ML-r2SCAN+rVV10 predicts that Tl₂NpCl₄F₂ (#12) has a hole DOS mass m_dh of 8.8 m_0. ML-r2SCAN gives BaAsSbO₆ (#163) a hole DOS mass m_dh of 12.5 m_0. ML-r2SCAN+rVV10 predicts that C₁₂Li₁₄N₂O₃S₃ (#2) has a hole DOS mass m_dh of 4.5 m_0. ML-r2SCAN gives Na₄LiInO₄ (#59) a hole DOS mass m_dh of 10.4 m_0. ML-r2SCAN predicts that TlNbO₄ (#63) has a hole DOS mass m_dh of 3.73 m_0. ML-r2SCAN+U predicts that Cu₂MgSi₄(PO₄)₆ (#1) has a hole DOS mass m_dh of 19.8 m_0. ML-r2SCAN+rVV10 gives C₆H₁₃Cl₂CoF₅O₄ (#2) a hole DOS mass m_dh of 14.2 m_0. ML-r2SCAN+rVV10 gives BaCuLaSe₃ (#11) a hole DOS mass m_dh of 2.58 m_0. ML-r2SCAN gives NaYSi₂O₆ (#14) a hole DOS mass m_dh of 8.7 m_0. ML-r2SCAN predicts that Sr₂HfCl₈ (#12) has a hole DOS mass m_dh of 4.8 m_0. ML-r2SCAN+rVV10 gives K₂La₃Mg₈Bi₁₅Pb₉ (#40) a hole DOS mass m_dh of 1.04 m_0. ML-r2SCAN+rVV10 predicts that CaCeLiS3 (P-1) has a hole DOS mass m_dh of 23.2 m_0. ML-r2SCAN+rVV10 predicts that Rb2Ca2O3 (C2/m) has a hole DOS mass m_dh of 7.6 m_0. ML-r2SCAN+rVV10 gives Ca₂BiI (#166) a hole DOS mass m_dh of 1.52 m_0. ML-r2SCAN+U gives Hf₂ScCrFeMoO₉ (#146) a hole DOS mass m_dh of 17.0 m_0. ML-r2SCAN gives Li2YbWO4(PO4) (Ibca) a hole DOS mass m_dh of 12.2 m_0. ML-HSE06 + SOC predicts that AgAuIn₂Se₄ (#12) has a hole DOS mass m_dh of 0.82 m_0. ML-r2SCAN+rVV10 gives Tl4Se4BrCl3O8 (Ccce) a hole DOS mass m_dh of 3.01 m_0. ML-r2SCAN predicts that Rb₄CdU₃O₁₂ (#229) has a hole DOS mass m_dh of 7.7 m_0. ML-r2SCAN gives CsSc(CO3)2 (C2/c) a hole DOS mass m_dh of 7.1 m_0. ML-r2SCAN+rVV10 predicts that Ba4SrPb2Se3I6Br2 (Pm) has a hole DOS mass m_dh of 1.47 m_0. ML-r2SCAN predicts that MgSnF₆ (#225) has a hole DOS mass m_dh of 17.4 m_0. ML-r2SCAN+rVV10 predicts that CdAl₂TeSe₃ (#1) has a hole DOS mass m_dh of 2.22 m_0. ML-r2SCAN+rVV10 gives CsNdMgTl₂Se₆ (#125) a hole DOS mass m_dh of 1.78 m_0.